# Values estimated by a neural network for materials that may not exist

## amorphous La76Y14Ti10 oxide
ML-r²SCAN+rVV10 results
remark: a learned potential made the glass
density: 5.9 g/cm³

## amorphous Sn75Bi14Ba11 oxide
ML-r²SCAN+rVV10 results
remark: a learned potential made the glass
density: 6.6 g/cm³

## a-Ti0.42Ga0.33Si0.25Ox
ML-r²SCAN+rVV10 results
remark: a learned potential made the glass
density: 3.7 g/cm³

## amorphous P29Ge11Si11Mg49
ML-r²SCAN+rVV10 results
remark: a learned potential made the glass
density: 2.7 g/cm³

## a-Se0.82In0.13Ge0.05
ML-r²SCAN+rVV10 results
remark: a learned potential made the glass
density: 4.7 g/cm³

## a-Te0.79Sn0.09In0.06Se0.06
ML-r²SCAN+rVV10 results
remark: a learned potential made the glass
density: 5.8 g/cm³

## Co0.6W0.23Si0.17 amorphous alloy
ML-DFT-r2SCAN results
remark: a learned potential made the glass
density: 11.5 g/cm³

## amorphous Si11Te75Se14
ML-r²SCAN+rVV10 results
remark: a learned potential made the glass
density: 5.1 g/cm³

## amorphous Ta32Si24Zr24W20 oxide
ML-r²SCAN+rVV10 results
remark: a learned potential made the glass
density: 5.4 g/cm³

## a-SiGeTiZrOx (Si:Ge:Ti:Zr = 33:24:22:21)
ML-r²SCAN+rVV10 results
remark: a learned potential made the glass
density: 3.5 g/cm³

## amorphous silicon aluminum yttrium titanium oxynitride (Si0.6Al0.16Y0.14Ti0.1O1.392N0.306)
ML-r²SCAN+rVV10 results
remark: a learned potential made the glass
density: 3.2 g/cm³

## a-Se0.61S0.21Ti0.18
ML-r²SCAN+rVV10 results
remark: a learned potential made the glass
density: 3.9 g/cm³